CdRh/HfO₂ | ML-DFT (r2SCAN) (remark: a learned potential made the glass) | work of separation with slabs frozen at the interface geometry 0.9 J m-2
Mg₂La₄Ru in I4/mmm, (100) surface | ML-DFT (r2SCAN) | surface formation energy 0.7 J m-2
Ag₂HgSiS₄ in Pmn2₁, Ag vacancy hopping, ion charge: 1, path: the easiest | ML-r2SCAN on a learned potential's paths | migration barrier 0.4 eV
Cd₂Ti₃O₈ in P6₃mc, (101̄3) surface | ML-DFT (r2SCAN) | surface formation energy 1.0 J m-2
AlTbSe2 in R-3m | ML-r2SCAN+rVV10 | ΔE_f -1.3 eV per atom
Fe₂GaGe₃ in I4̄2d, (001) surface | ML-DFT (r2SCAN) | vacuum work function 4.5 eV
a-W₂₃.₅B₂.₃O₇₄.₁ | ML-r2SCAN+rVV10 (remark: a learned potential made the glass) | density ρ 5.2 g/cm^3
Fe₃Ge in Pm3̄m | ML-DFT (r2SCAN) | α_V/3 at 300 K 12 ppm/°C
V₂MoO₈ (010)/GaS (0001) heterojunction | ML-r2SCAN+rVV10 with HSE06 band edges | valence-band offset (film minus the substrate) -1.7 eV
Ni₂HfRh₂Cu in P4/mmm | ML-DFT (r2SCAN) | room-temperature resistivity 14 uOhm cm
a-SiO₂/a-HfO₂ interface with Ti–U oxide interlayer (cation ratio 75:25) | ML-DFT (r2SCAN) (remark: a learned potential made the glass; this method failed a lab check; the HfO2 is largely crystalline) | ΔV_th -0.18 V
A15 tungsten, dilute Zr dopant | ML-DFT (r2SCAN) | ΔH_sol (elemental solute reference) 0.5 eV
RbPaOCl₄ in C2/m | ML-r2SCAN+rVV10 | m_h* 3.1 m_0
gold-tantalum-tungsten metallic glass (70 at.% Au, 18 at.% Ta and 12 at.% W) | ML-DFT (r2SCAN) (remark: a learned potential made the glass) | energy of formation ΔE_f 0.1 eV per atom
Ca3Sn3O4 in R-3m, neutral O vacancy, O-rich | ML-DFT (r2SCAN) | E_form 4.8 eV
TiPt8 on GaP(001) | ML-DFT (r2SCAN) | interface energy E_int 0.2 J m-2